Estimated by a model fitted to DFT

formula & symmetry & case & method & remark & result \\
\hline
zinc-blende ZnS & - & Cr$_{i}$–Re$_{Zn}$ & ML-HSE06 & - & E$_{b}$ ((Re$_{Zn}$-Cr$_{i}$)$^{+1}$ formed from Re$_{Zn}^{+1}$ + Cr$_{i}^{0}$, isolated defects minus complex) 0.83 eV \\
ferroelectric orthorhombic hafnia & - & vanadium in an interstitial position adjacent to Be in an interstitial position & ML-estimated HSE06 & shallow levels aren't counted & (+4/+3) CTL below the CBM 3.28 eV \\
alpha-quartz germania & - & Sn$_{Ge}$–Mg$_{Ge}$ & surrogate HSE06 & shallow levels aren't counted & (+1/0) CTL above the VBM 0.91 eV \\
ZB indium phosphide & - & O$_{i}$–Mo$_{In}$ & estimated HSE06 & shallow levels aren't counted & (+1/0) CTL above the VBM 1.11 eV \\
alpha-gallium nitride & - & Vac$_{N}$–Vac$_{N}$ & ML-estimated HSE06 & - & E$_{b}$ (Fermi energy at mid-gap, isolated defects minus complex) -0.23 eV \\
c-silicon & - & H$_{i}$–Se$_{Si}$ & ML-predicted HSE06 & - & E$_{b}$ ((Se$_{Si}$-H$_{i}$)$^{+1}$ formed from Se$_{Si}^{0}$ + H$_{i}^{+1}$, isolated defects minus complex) 1.77 eV \\
hexagonal boron nitride & No. 194 & K$_{i}$ diffusion, charge state +1 & ML-predicted r2SCAN & - & migration barrier 0.27 eV \\
zinc-blende silicon carbide & - & Se$_{C}$–Al$_{Si}$ & ML-HSE06 & - & E$_{b}$ (Fermi energy at mid-gap, isolated defects minus complex) 1.32 eV \\
corundum (aluminum oxide) & - & Li$_{Al}$–Li$_{Al}$ & ML-HSE06 & - & E$_{b}$ ((Li$_{Al}$-Li$_{Al}$)$^{-4}$ formed from Li$_{Al}^{-2}$ + Li$_{Al}^{-2}$, isolated defects minus complex) -1.89 eV \\
monoclinic zirconium dioxide & - & Mn$_{i}$–Ti$_{Zr}$ & ML-estimated HSE06 & - & E$_{b}$ ((Ti$_{Zr}$-Mn$_{i}$)$^{+5}$ formed from Ti$_{Zr}^{+1}$ + Mn$_{i}^{+4}$, isolated defects minus complex) 0.26 eV \\
zinc-blende boron arsenide & No. 216 & Pd$_{i}$ diffusion, charge state +2 & ML-HSE06 & - & migration barrier 1.84 eV \\
wurtzite aluminum nitride & No. 186 & Na$_{i}$–C$_{N}$ & ML-predicted HSE06 & - & E$_{b}$ ((C$_{N}$-Na$_{i}$)$^{+4}$ formed from C$_{N}^{+3}$ + Na$_{i}^{+1}$, isolated defects minus complex) -0.59 eV \\
β-silicon nitride & - & vanadium in an interstitial position adjacent to K in an interstitial position & surrogate HSE06 & - & E$_{b}$ (Fermi energy at the conduction band edge, isolated defects minus complex) 0.66 eV \\
β-gallium(III) oxide & No. 12 & vacancy-mediated P diffusion on the O sublattice, charge state +3 & ML-r2SCAN & - & migration barrier 2.18 eV \\
α-quartz SiO2 & P3221 & F on O's site next to Se on O's site & ML-HSE06 & - & E$_{b}$ (Fermi energy at mid-gap, isolated defects minus complex) 0.59 eV \\
cubic diamond (carbon) & - & Be$_{C}$–Be$_{C}$ & estimated HSE06 & shallow levels aren't counted & (−1/−2) CTL above the VBM 3.22 eV \\
bixbyite In2O3 & Ia-3 & interstitial Cu next to interstitial F & ML-predicted HSE06 & - & E$_{b}$ ((Cu$_{i}$-F$_{i}$)$^{0}$ formed from Cu$_{i}^{+1}$ + F$_{i}^{-1}$, isolated defects minus complex) 0.74 eV \\
bixbyite yttria & - & Sn$_{Y}$–C$_{O}$ & surrogate HSE06 & shallow levels aren't counted & (−1/−3) CTL above the VBM 4.97 eV \\
rock-salt magnesium oxide & - & Cu$_{i}$–Ti$_{Mg}$ & ML-estimated HSE06 & - & E$_{b}$ ((Ti$_{Mg}$-Cu$_{i}$)$^{+4}$ formed from Ti$_{Mg}^{+2}$ + Cu$_{i}^{+2}$, isolated defects minus complex) -1.46 eV \\
HfSiO4 & I41/amd & Be on Si's site next to Sr on Si's site & surrogate HSE06 & - & E$_{b}$ ((Be$_{Si}$-Sr$_{Si}$)$^{-4}$ formed from Be$_{Si}^{-2}$ + Sr$_{Si}^{-2}$, isolated defects minus complex) -1.08 eV \\
rhombohedral lithium tantalate & No. 161 & Ag$_{i}$ diffusion, charge state 0 & ML-predicted HSE06 & - & migration barrier 1.32 eV \\
hexagonal lanthana & - & Cr$_{i}$–Zn$_{La}$ & ML-estimated HSE06 & shallow levels aren't counted & (−2/−3) CTL above the VBM 4.76 eV \\
HZO & No. 7 & Na$_{Zr}$–Na$_{Zr}$, chemically ordered alloy & surrogate HSE06 & - & E$_{b}$ ((Na$_{Zr}$-Na$_{Zr}$)$^{0}$ formed from Na$_{Zr}^{0}$ + Na$_{Zr}^{0}$, isolated defects minus complex) 1.25 eV \\